Surrogate-model predictions

diamond cubic Si (space group Fd-3m), Bi on Si's site next to interstitial Li
functional: ML-predicted HSE06 hybrid DFT
binding energy of the complex (positive = bound) for p-type limit, E_F = E_v: -0.36 eV

4H-silicon carbide, (Sb_C + C_i) complex
functional: surrogate HSE06 hybrid DFT
binding energy of the complex (positive = bound) for n-type limit, E_F = E_c: 1.38 eV

IGZO (InGaZnO4) (space group P2/m), (P_In + Sc_In) complex, an ordered alloy
functional: ML-predicted HSE06 hybrid DFT
binding energy of the complex (positive = bound) for (P_In–Sc_In)²⁺ from P_In²⁺ + Sc_In⁰: 0.21 eV

alpha-quartz silicon dioxide (space group P3221), (N_O + C_i) complex
functional: estimated HSE06 hybrid DFT
binding energy of the complex (positive = bound) for p-type limit, E_F = E_v: 1.37 eV

baddeleyite-type hafnia, (Al_Hf + Lu_Hf) complex
functional: ML-predicted HSE06 hybrid DFT
binding energy of the complex (positive = bound) for (Al_Hf–Lu_Hf)⁰ from Al_Hf⁰ + Lu_Hf⁰: 1.52 eV

rutile germania, (Ga_Ge + Ga_Ge) complex
functional: estimated HSE06 hybrid DFT
binding energy of the complex (positive = bound) for n-type limit, E_F = E_c: -0.44 eV

gallium(III) nitride (GaN), (C_N + N_i) complex
functional: ML-HSE06 hybrid DFT
binding energy of the complex (positive = bound) for neutral defects: 2.59 eV

monoclinic ZrO2 (space group P21/c), Si on Zr's site next to Te on O's site
functional: ML-predicted HSE06 hybrid DFT
binding energy of the complex (positive = bound) for n-type limit, E_F = E_c: 1.34 eV

monoclinic gallium(III) oxide, (Ti_Ga + Li_i) complex
functional: ML-HSE06 hybrid DFT
binding energy of the complex (positive = bound) for Fermi level at the host's own trapped hole's level: -0.38 eV

rutile stannic oxide (space group P42/mnm), (I_O + Cu_i) complex
functional: ML-predicted HSE06 hybrid DFT
binding energy of the complex (positive = bound) for (I_O–Cu_i)²⁺ from I_O⁺ + Cu_i⁺: -0.05 eV

diamond (carbon), (C_i + Cr_i) complex
functional: ML-estimated HSE06 hybrid DFT
binding energy of the complex (positive = bound) for (C_i–Cr_i)⁰ from C_i⁰ + Cr_i⁰: 5.87 eV

HZO (HfZrO4) (space group Pc), (Lu_Zr + N_O) complex, an ordered alloy
functional: estimated HSE06 hybrid DFT
binding energy of the complex (positive = bound) for (Lu_Zr–N_O)²⁻ from Lu_Zr⁻ + N_O⁻: -0.35 eV

corundum (aluminum oxide), (La_Al + Li_i) complex
functional: surrogate HSE06 hybrid DFT
binding energy of the complex (positive = bound) for neutral defects: 0.47 eV

aluminum nitride (AlN), (Si_Al + Be_i) complex
functional: ML-predicted HSE06 hybrid DFT
binding energy of the complex (positive = bound) for n-type limit, E_F = E_c: 1.35 eV

zinc(II) oxide (ZnO), (C_Zn + N_O) complex
functional: ML-predicted HSE06 hybrid DFT
binding energy of the complex (positive = bound) for p-type limit, E_F = E_v: 0.7 eV

zinc-blende SiGe (space group F-43m), Zn on Si's site next to interstitial Cu, an ordered alloy
functional: ML-estimated HSE06 hybrid DFT
binding energy of the complex (positive = bound) for (Zn_Si–Cu_i)⁻ from Zn_Si²⁻ + Cu_i⁺: 0.98 eV

bixbyite indium(III) oxide, (Be_In + N_O) complex
functional: ML-estimated HSE06 hybrid DFT
binding energy of the complex (positive = bound) for (Be_In–N_O)³⁺ from Be_In⁰ + N_O³⁺: 2.91 eV